compound & space group & case & functional & remark & result \\
\hline
ZrO$_2$-Ta$_2$O$_5$-SiO$_2$-BaO glass (29.4 mol% SiO$_2$, 17.6 mol% Ta$_2$O$_5$ and 14.1 mol% BaO, balance ZrO$_2$) & - & - & ML-r2SCAN+rVV10 & a learned potential made the glass & mean number of nearest neighbours around a cation 5.75 \\
In2VO5 & C2/c & - & ML-r2SCAN+U and PBEsol+U & - & ionic dielectric constant 15.3 \\
Sc$_3$Fe$_2$Cd & P4/mmm & - & ML-r²SCAN & - & magnetic moment 0.448 μB per atom \\
Ni12Zn3Al & P4/mmm & - & ML-r²SCAN & - & reflectance (λ = 650 nm) 67.7 % \\
MgHfN2 & P63/mmc & - & ML-r²SCAN & - & max. phononic bandgap width 6 cm^-1 \\
CsYCu$_2$F$_8$ & I422 & - & ML-r²SCAN & - & energy offset ΔE to the next same-spin valence band 0.003 eV \\
Ca$_4$IN$_2$F & R$\bar{3}$m & - & ML-r2SCAN+rVV10 and r2SCAN & - & electron-polaron binding energy E$_b$ 94 meV \\
Ca$_3$GaRhO$_6$ & R$\bar{3}$c & temperature: 300 K & ML-r²SCAN & - & ω at 90% κ$_{ph}$ accumulation 265 cm^-1 \\
BiY$_6$Te$_5$ & C2/m & - & ML-r2SCAN+rVV10 & - & minimum unscreened plasma energy over polarizations 4.42 eV \\
boron phosphide (100)/zinc fluoride (100) interface, fit 3 & - & - & ML-r2SCAN+rVV10 & - & interface dipole -0.14 eV \\
Sb$_2$Po$_2$S & R3m & - & ML-r2SCAN+rVV10 and r2SCAN & - & highest polar LO phonon frequency 222 cm^-1 \\
Zr2PtSn & P21/m & - & ML-r²SCAN & - & reflectivity at the dip 40.0 % \\